Properties predicted by machine learning for known or invented materials:

ML-r2SCAN+rVV10 gives (NH4)2MoI6 (P21/m) an effective mass of a hole (m*h) of 1.3 m₀.

ML-HSE06 + spin-orbit coupling predicts that a Ge₀.₇₅Si₀.₂₅/Ge₀.₁₈₇₅Si₀.₈₁₂₅ heterostructure on Si₀.₈₇₅Ge₀.₁₂₅(001) (remark: this method failed a lab check) has a conduction band offset ΔEc (positive if lower in Si₀.₂₅Ge₀.₇₅) of -0.2 eV.

ML-DFT-r2SCAN gives G-Ce₂O₇Si₂ an average linear thermal expansion coefficient at 300 K of 6 ppm/°C.

an ML model of a learned potential gives amorphous Ge65Y35 oxide a density (d) of 4.2 g cm⁻³.

ML-r2SCAN+rVV10 predicts that half-Heusler LiZnP(110)/tetragonal Pr₂O₂Te(101), coincidence cell 2 (remark: this method failed a lab check) has a work of separation W_sep of 0.9 J m-2.

ML-DFT-r2SCAN gives a neutral La vacancy in LaIrSn2 (Cmcm) (La-rich) an E_form of 3.8 eV.

ML-DD-RSH-CAM predicts that Fᵢ in BiF₃ (R3̄c) (remark: further charges may be stable) has a (+1/0) charge transition level above the VBM of 1.4 eV.

ML-DFT-r2SCAN predicts that the (221) AgCa₂NRu surface (P4/mmm) has a surface energy γ of 1.1 J m-2.

ML-r2SCAN+U predicts that the (010) Nb₂NiO₁₀S₂ surface (P1̄) (from the bulk band edges) has an E_vac − E_VBM of 7.2 eV.

ML-DFT-r2SCAN predicts that As₄Ca₄Ti (P4̄3n) has an elastic shear modulus of 28 GPa.

ML-DFT-r2SCAN gives the CdSn/amorphous SiO₂ interface (remark: a learned potential made the glass; this method failed a lab check) an effective work function (EWF) of 4.0 eV.

ML-r2SCAN+rVV10 with HSE06 band edges gives ML SnSe₂ contacted by WSi₂(110) (remark: this method failed a lab check) an n-type Schottky barrier height of 0.1 eV.

ML-DFT-r2SCAN predicts that the (101̄0) AgInS₂ surface (P6₃mc) has an E_vac − E_VBM of 5.9 eV.

ML-r2SCAN+rVV10 predicts that BaCa2F (P63mc) has a ΔHf of -1.5 eV/atom.

ML-DFT-HSE06 gives amorphous As57Al34Sc9 oxynitride with 11% N (remark: a learned potential made the glass) an estimated bandgap energy with band tails included of 4.1 eV.

ML-DFT-r2SCAN gives CrInMnS₄ (Imma) an electron band mass of 0.8 m₀.

ML-r2SCAN+rVV10 predicts that CaO₂Pb₂S₂Sr (P4mm) has an elastic shear modulus of 27 GPa.

ML-DFT-HSE06 gives Br_S in LaPS (Pnma) (remark: further charges may be stable) a (+1/0) charge transition level above the VBM of 0.7 eV.

ML-r2SCAN+rVV10 predicts that a stack of two TaRuSe₄ monolayers (remark: this method failed a lab check) has an ideal work of separation of 0.36 J m-2.

ML-r2SCANh gives Ba₂₀OTe₁₉ (P1̄) an electronic contribution to the dielectric constant of 5.2.

ML-r2SCAN with HSE06 band edges predicts that ScAs on Si(111) (remark: this method failed a lab check) has an n-type Schottky barrier height of 0.3 eV.

ML-r2SCAN with HSE06 band edges gives P_O in Au₃O₆Zn (Cmmm) (remark: further charges may be stable) a (0/-1) charge transition level above the VBM of 1.1 eV.

ML-DFT-r2SCAN gives K2CN4O5 (P21/c) an electronic contribution to the dielectric constant of 2.4.

ML-DFT-r2SCAN gives Cu₁₆Zn₇Zr₆ (P3̄1m) a bulk modulus B of 137 GPa.